# Predictions of a model fitted to DFT

Calculations on cubic Pt4GaSi7 (space group F-43m) with ML-LDA yield a shear modulus of 27 GPa.